These notes report only estimates from a machine-learned model of what the named methods would give, not calculations or measurements. Some random noise has been added.

For the pair binding energy (neutral charge states, negative if unbound) of the first-neighbour pair formed by an extra S atom between lattice sites and a single N atom replacing Ge in germanium, ML-estimated HSE06 yields 2.20 eV.
Here the binding energy for Ta at a site normally held by Ge immediately neighbouring Nb at an interstitial site in SiGe, ordered as zinc blende (the real alloy is random) (remark: all defects neutral) is given by ML-estimated HSE06 as 1.4 eV.
Within ML-estimated HSE06, the association energy (energy released on pairing, with all species neutral) for the nearest-neighbour pair of substitutional W on the Si site and an extra Cr atom between lattice sites in SiGe, ordered as zinc blende (the real alloy is random) comes to about 2.45 eV.
The association energy (energy released on pairing, with all species neutral) that ML-estimated HSE06 assigns to the Co_i defect next to interstitial W in germanium is about 1.4 eV.
ML-estimated HSE06 | the 1NN complex of one Pt atom in an interstitial position with an empty Si lattice site in SiGe (F-43m) | binding energy (drop in energy from two distant neutral defects to one neutral pair) | about 3.3 eV
Note that the ML-estimated HSE06 pair dissociation energy (energy needed to split the neutral pair into isolated neutral defects) for a single Mn interstitial next to substitutional Fe on the Ge site in germanium is about 2.0 eV.
We consider a single Ta atom replacing Si and an empty Si lattice site on neighbouring sites in SiGe, ordered as zinc blende (the real alloy is random), for which the ML-estimated HSE06 pairing energy (isolated neutral defects minus neutral pair, positive if bound) is 2.4 eV.
Applied to Ge (Fd-3m) containing a single N interstitial attached to the dopant-decorated vacancy Bi2V (remark: all defects neutral), ML-estimated HSE06 gives the interstitial-to-cluster binding energy as 1.91 eV.
